ML-r2SCAN+rVV10 predicts that SnBa₂S₄(110) (No. 139) (from the bulk band edges) has an ionization potential of 6.05 eV.
an ML model of a learned potential gives amorphous strontium silicon oxynitride (Si/(Sr+Si) = 0.49, N/(N+O) = 0.3) a specific mass of 3.75 g cm⁻³.
ML-r2SCAN+rVV10 predicts that the ScTaO₄(110)/Ga₂AsP(100) [zincblende (110)] interface (remark: this method failed a lab check) has a W_sep of 0.70 J/m2.
ML-r2SCAN+rVV10 with HSE06 band edges gives a Ge(111)/CaTa₄O₁₁(101̄2) junction an E_v(Ge) - E_v(CaTa₄O₁₁) of 3.67 eV.
ML-hybrid DFT (HSE06) predicts that HoTlTe₂(101̄4) (No. 166) (from the bulk band edges) (remark: 4f levels left out) has an ionization potential of 4.03 eV.
ML-DFT (r2SCAN) predicts that Fr2Cs7RuF13 (P-3m1) has an electron effective mass of 20.1 m0.
ML-r2SCAN+rVV10 with HSE06 band edges gives the interface between Sn(100) and La-terminated X1 oxyorthosilicate-structured La₂SiO₅(010) a Schottky barrier to the conduction band of 2.42 eV.
ML-r2SCAN with HSE06 band edges predicts that the ZrNi₂Ga/ZnO(0001̄) interface (remark: this method failed a lab check) has a Schottky barrier to the conduction band of 0.10 eV.
ML-r2SCAN+rVV10 gives Sn₂SiO₄ (No. 13) a bulk modulus B_0 of 37.0 GPa.
ML-r2SCAN+rVV10 gives amorphous Ag13S49Se38 (remark: a learned potential made the glass) a formation energy per atom of 0.13 eV per atom.
an ML model of the study of adsorption in HSE06 (starting from r2SCAN's structures) gives NiTc₃N₄(101) (No. 6) an E_ads(S) from HSE06 of -1.58 eV.
ML-DFT (r2SCAN) predicts that ZnPd8Rh4 (I4/mmm) has a heat of formation of -0.03 eV per atom.
ML-r2SCAN+rVV10 predicts that PdRb₂Se₂ (No. 71) has a bulk modulus B_0 of 33.0 GPa.
ML-DFT (r2SCAN) predicts that ScBO₃ (No. 12) has a heat of formation of -3.21 eV per atom.
ML-HSE06 with spin–orbit coupling predicts that GaAs0.875P0.125/In0.1875Al0.8125As0.5625Sb0.4375 on In0.498Ga0.502As(001) (remark: this method failed a lab check) has an E_v(GaAs₀.₈₇₅P₀.₁₂₅) - E_v(In₀.₁₈₇₅Al₀.₈₁₂₅As₀.₅₆₂₅Sb₀.₄₃₇₅) of 0.07 eV.
ML-r2SCAN+U and HSE06 predicts that Ti₂Co₂RaO₈ (No. 110) has a static dielectric constant κ of 20.2.
ML-DFT (r2SCAN) predicts that VRh2Ir (Cmcm) (remark: without LO-TO splitting) has a top zone-centre optical mode of 250 cm-1.
ML-DFT (r2SCAN) predicts that Rb3MgZn10Pd2 (Cm) has a heat of formation of -0.11 eV per atom.
ML-r2SCAN+rVV10 predicts that CeAgKCl₆ (No. 163) has an effective hole mass of 20.2 m0.
ML-r2SCAN with HSE06 band edges predicts that the C₄₉-TiSi₂/H-terminated diamond(110) interface (remark: this method failed a lab check) has a Schottky barrier to the conduction band of 4.89 eV.
ML-DFT (r2SCAN) gives TiTa3N6 (P63/mcm) a bulk modulus B_0 of 266 GPa.
ML-DFT (r2SCAN) predicts that Cu₄YP₂ (No. 136) has a bare plasma frequency ω_pl of 3.84 eV.
ML-DFT (r2SCAN) predicts that FRh4In2Sn (R-3m) has a bare plasma frequency ω_pl of 3.71 eV.
ML-DFT (r2SCAN) gives Mo₃Ta₄ (No. 12) a bulk modulus B_0 of 234 GPa.
ML-r2SCAN on a learned potential's paths gives W vacancy diffusion in ReWTa₂ (No. 123) (path: the easiest) a diffusion energy barrier of 3.14 eV.
ML-r2SCAN+rVV10 gives the interface between Ca(001) and TiO2-terminated cubic perovskite-structured SrTiO₃(001) (remark: this method failed a lab check) a W_sep of 2.31 J/m2.
ML-r2SCAN on a learned potential's paths gives O vacancy diffusion in BiCuHfBO₆ (No. 119) (ion charge: -2, path: the easiest) a diffusion energy barrier of 0.67 eV.
ML-r2SCAN with hybrid band edges predicts that the GaN/a-Nb₀.₈Sn₀.₂O₂.₄ interface (remark: a learned potential made the glass; this method failed a lab check) has an E_c(Nb₀.₈Sn₀.₂O₂.₄) - E_c(GaN) of 0.62 eV.
ML-r2SCAN, quasi-harmonic to first order gives BaNa₆O₄ (No. 137) a direction-averaged linear expansion coefficient α_L(300 K) computed with the r2SCAN functional of 22.5 ppm/K.
ML-r2SCAN+D3 gives melt-quenched amorphous Te-As-Se-Sb (30 at.% As, 22 at.% Se and 5 at.% Sb, balance Te) (remark: a learned potential made the glass) a predicted band gap E_g excluding band-tail states of 1.13 eV.
ML-r2SCAN+rVV10 with HSE06 band edges predicts that a Tl(101̄0) contact to Sb₂Se₃(100) (remark: this method failed a lab check) has a Schottky barrier to the conduction band of 0.09 eV.
an ML model of a learned potential gives a-Sb–Se (10 at.% Sb and 90 at.% Se) a specific mass of 4.38 g cm⁻³.